Learned estimates of DFT results for real and hypothetical materials.

formula	symmetry	system	theory	result
Gd3Te4 (gadolinium telluride)	C2/m, monoclinic	(111) face	ML-RPBE	adsorption energy of OH calculated with the RPBE functional -1.1 eV
Al-Fe-Mo compound Al5FeMo	P21212, orthorhombic	(010) face	ML-RPBE	oxygen adsorption energy calculated with the RPBE functional -1.6 eV
michenerite (BiPdTe)	-	(100) face	an ML model of the study of adsorption in HSE06 (starting from r²SCAN+rVV10's structures)	energy of adsorption of CO from the Heyd–Scuseria–Ernzerhof (HSE06) functional -0.4 eV
MgBaO3 (magnesium barium oxide)	C2/m, monoclinic	(11-1) face	ML-DFT-r2SCAN	E_ads of CO (r2SCAN) -0.9 eV
Y2Mn2C2N	C2/m, monoclinic	(11-2) face	ML-DFT-r2SCAN	E_ads of OH (r2SCAN) -1.9 eV
Ce-Zn-Ga compound CeZn5Ga2	I4/mmm, tetragonal	(001) face	ML-DFT-r2SCAN	E_ads of CH3 (r2SCAN) 0.6 eV
Hf2GeN	Immm, orthorhombic	(103) face	ML-RPBE	carbon adsorption energy calculated with the RPBE functional 1.9 eV
Fe-Ni-Ir compound FeNiIr2	P3m1, trigonal	(10-10) face	an ML model of the study of adsorption in HSE06+D4 (starting from r²SCAN's structures)	NH3 adsorption energy (HSE06+D4) -1.3 eV
Lu-Ni-Al compound LuNiAl2	Cmcm, orthorhombic	(010) face	ML-RPBE	nitrogen adsorption energy calculated with the RPBE functional -1.5 eV
Si2Te	I4/mmm	(213) surface	ML-RPBE	oxygen adsorption energy calculated with the RPBE functional -0.8 eV
Ir5Al4Ge (iridium aluminum germanide)	P63/mmc, hexagonal	(10-14) face	ML-DFT-r2SCAN	E_ads of H2O (r2SCAN) -0.8 eV
ScSr6N8 (scandium strontium nitride)	Fm-3m, cubic	(100) face	an ML model of the study of adsorption in HSE06 (starting from r²SCAN's structures)	HSE06 adsorption energy of Cl -2.0 eV
Dy2PdZn16	R3m	(11-20) surface	an ML model of the study of adsorption in HSE06 (starting from r²SCAN's structures)	HSE06 adsorption energy of F -2.0 eV
Co3Si (cobalt silicide)	P63/mmc, hexagonal	(10-10) face	ML-RPBE	carbon adsorption energy calculated with the RPBE functional 2.2 eV
Mg3Cu5B3Te2Pd3	P2/m, monoclinic	(001) face	ML-RPBE	hydrogen adsorption energy calculated with the RPBE functional 0.3 eV
SbNb3O9	P21/m, monoclinic	(001) face	an ML model of the study of adsorption in HSE06+D4 (starting from r²SCAN's structures)	adsorption energy of fluorine from HSE06 with the D4 dispersion correction 1.2 eV
Nd-Mg-Ir compound NdMg5Ir	Cmcm, orthorhombic	(130) face	an ML model of the study of adsorption in HSE06+D4 (starting from r²SCAN's structures)	OH adsorption energy (HSE06+D4) -2.1 eV
HgTa2S4 (mercury tantalum sulfide)	R32, rhombohedral	(10-11) face	ML-RPBE	adsorption energy of OH calculated with the RPBE functional -0.8 eV
NiIr2Te2 (nickel iridium telluride)	Ibam, orthorhombic	(010) face	ML-RPBE	adsorption energy of OH calculated with the RPBE functional 1.0 eV
ThMn2Si2 (thorium manganese silicide)	I4/mmm, tetragonal	(001) face	an ML model of the study of adsorption in HSE06 (starting from r²SCAN's structures)	energy of adsorption of CO from the Heyd–Scuseria–Ernzerhof (HSE06) functional -1.7 eV
Ca-Ag-Zn compound Ca4Ag3Zn	Pmm2, orthorhombic	(110) face	ML-RPBE	adsorption energy of COOH calculated with the RPBE functional -1.5 eV
EuGaAgRh2	F-43m	(211) surface	ML-RPBE	hydrogen adsorption energy calculated with the RPBE functional -0.5 eV
In2Co3Si6Ru	C2/m, monoclinic	(101) face	ML-DFT-r2SCAN	ΔE_H* (r2SCAN) -0.4 eV
NaHfSe2 (sodium hafnium selenide)	R-3m, rhombohedral	(11-20) face	an ML model of the study of adsorption in HSE06 (starting from r²SCAN+rVV10's structures)	HSE06 adsorption energy of O -1.2 eV